Estimates for ideal, clean interfaces

* Cmce CoGe2(111) on Fd-3m YIr2(100): estimated r²SCAN+rVV10 work of separation 3.5 J m-2
* P42/nmc ZrO2(001) on Pnma CaSnO3(010): estimated r²SCAN+rVV10 work of separation 1.8 J m-2